ML-DFT-r2SCAN gives PbY2PdO5 [P4/mbm] a low-frequency dielectric constant of 27.9.

ML-DFT-r2SCAN gives CsKNa₂Li₁₂Ge₄O₁₆ [I4/m] a low-frequency dielectric constant of 9.7.

ML-r2SCAN+rVV10 predicts that the lithium iron selenide LiFeSe₂ [P-1] has a low-frequency dielectric constant of 13.0.

ML-DFT-r2SCAN gives the bismuth titanium oxide Bi₂Ti₃O₉ [P-1] a low-frequency dielectric constant of 53.2.

ML-DFT-r2SCAN predicts that Ca₄Al₆O₁₂Se [I-43m] has a low-frequency dielectric constant of 7.5.

ML-DFT-r2SCAN predicts that the manganese zinc copper oxide MnZn₃Cu₂O₆ [I-42d] has a low-frequency dielectric constant of 11.2.

ML-HSEsol gives the cadmium zinc selenide CdZn₃Se₄ [Pmn2₁] a low-frequency dielectric constant of 9.1.

ML-DFT-r2SCAN predicts that AuHg2NaS4 [Pmn21] has a low-frequency dielectric constant of 14.2.

ML-r2SCAN and HSE06 gives the beryllium molybdenum oxide Be₄MoO₇ [P6₃mc] a low-frequency dielectric constant of 11.9.

ML-DFT-r2SCAN predicts that BaPbV2O7 [P21] has a low-frequency dielectric constant of 16.1.

ML-DFT-HSE06 predicts that the nickel bismuth molybdenum oxide Ni₂Bi₆Mo₂O₁₇ [P6₃mc] has a low-frequency dielectric constant of 27.5.

ML-r2SCAN and r2SCAN+rVV10 predicts that Ca4TiAs4 [P-43n] has a low-frequency dielectric constant of 15.8.

ML-DFT-r2SCAN gives NaPdAsS₄ [I4/mcm] a low-frequency dielectric constant of 8.3.

ML-DFT-r2SCAN gives GeBiBO5 [P212121] a low-frequency dielectric constant of 15.5.

ML-DFT-r2SCAN gives CaLa2O4 [Cmcm] a low-frequency dielectric constant of 31.3.

ML-r2SCAN+U+rVV10 and HSE06 predicts that Mn₄SiO₄(WO₃)Br₂ [P2₁/m] has a low-frequency dielectric constant of 10.4.